Ti2Pd3Pt in Cmmm, (311) surface / ML-RPBE / RPBE Ead(CH3) 0.44 eV
tetragonal TiMoSi2(310) slab in P4/mbm / ML-RPBE / RPBE Ead(CO) -1.64 eV
cubic Y3CBi(111) slab in Pm-3m / ML-RPBE / RPBE-calculated hydrogen adsorption energy ΔE_H* -0.91 eV
monoclinic calcium silicon nitride (CaSiN2) in P21/c, (100) surface / ML-RPBE / RPBE Ead(OH) 0.17 eV
cubic Nb15Rh(211) slab in Pm-3m / an ML model of the study of adsorption in HSE06 (starting from r2SCAN's structures) / E_ads(H) from HSE06 -1.09 eV
Y12Rh6Bi in P63mc, (11-20) surface / ML-RPBE / RPBE Ead(CO) -1.98 eV
tetragonal Ni5Cu2Sn(114) slab in I4/mmm / ML-RPBE / RPBE-calculated oxygen adsorption energy ΔE_O* 0.41 eV
In3Se4 in R-3, (2-1-16) surface / an ML model of the study of adsorption in HSE06+D4 (starting from r2SCAN's structures) / adsorption energy ΔE_H calculated with HSE06+D4 0.03 eV
rhombohedral Ca3Ge8Sb3Ir8(0001) slab in R3m / ML-BEEF-vdW, on RPBE's structures / CO adsorption energy (BEEF-vdW) -1.25 eV
cubic Ti3NbC4(110) slab in Pm-3m / an ML model of the study of adsorption in HSE06+D4 (starting from r2SCAN's structures) / adsorption energy ΔE_N calculated with HSE06+D4 -0.69 eV
monoclinic Ba4Sr2Ca3(100) slab in C2/m / ML-r2SCAN / r²SCAN adsorption energy of CO -1.68 eV
tetragonal Ru2CoB(110) slab in I-4 / an ML model of the study of adsorption in HSE06+D4 (starting from r2SCAN's structures) / adsorption energy ΔE_H calculated with HSE06+D4 -0.84 eV
rhombohedral Sc4SiIr2(0001) slab in R-3m / ML-RPBE / RPBE-calculated hydrogen adsorption energy ΔE_H* -0.42 eV
rhombohedral PuCl(0001) slab in R-3m / an ML model of the study of adsorption in HSE06+D4 (starting from r2SCAN's structures) / adsorption energy ΔE_S calculated with HSE06+D4 -0.92 eV
orthorhombic ZrBi2Ga(110) slab in Pma2 / ML-r2SCAN / meta-GGA (r2SCAN) adsorption energy for *F -1.72 eV
tetragonal La5Co2Sb(001) slab in I4/mcm / ML-RPBE / RPBE Ead(CH3) 0.47 eV